According to ML-r²SCAN with HSE06 band edges, the hydrogen interstitial in monoclinic barium azide (space group P2_1/m) (in the growth that favours it most) (remark: further charges may be stable) has a defect formation energy at mid-gap of 1.62 eV. At the ML-r²SCAN+rVV10 with HSE06 band edges level, P31c Si3N4(10-10) on P4/nmm LaCuOSe(102) shows a valence band lineup (Si3N4 measured from LaCuOSe) of -1.59 eV. At the ML-HSE level, Hf on Sr's site in Sr3Ga2S6 (space group C2/c) (remark: further charges may be stable) shows an E(+1/0) - E_VBM of 2.65 eV. According to ML-r²SCAN+U, hexagonal InVO(BO3) (space group P-6) has a ΔHf of -2.32 eV/atom. At the ML-r²SCAN+rVV10 level, AuZn(100) (Pm-3m) on AlP(110) (F-43m) (remark: this method failed a lab check) shows an interfacial work of separation of 1.51 J/m^2. According to ML-r²SCAN, Ba5Ta4O15 (space group P-3m1) has a static k value of 42.4. According to ML-r²SCAN, orthorhombic AgScTiO4 (space group Pnma) (remark: without LO-TO splitting) has a highest-frequency Γ mode without LO–TO splitting of 776 cm-1. According to an ML model of the study of adsorption in HSE06+D4 (starting from r²SCAN+rVV10's structures), a (012) slab of orthorhombic In3AsTe2 (space group Immm) has an adsorption energy E_ads of CO calculated using HSE06 with the D4 dispersion correction of -0.23 eV. According to ML-r²SCAN with hybrid band edges, amorphous Y0.8Al0.2O1.5 on InGaAs2 (remark: a learned potential made the glass; this method failed a lab check) has a conduction band offset (barrier for electrons) of 2.76 eV. According to ML-r²SCAN with HSE06 band edges, PdBi2 on ZnO(000-1) (remark: this method failed a lab check) has a Schottky barrier to the conduction band of 0.62 eV. According to ML-r²SCAN, YGe on ZnO(000-1) has a specific interfacial energy of -4.88 J/m^2. At the ML-r²SCAN level, Fe8CuSi7O28 (space group P1) shows a bulk modulus B of 130 GPa.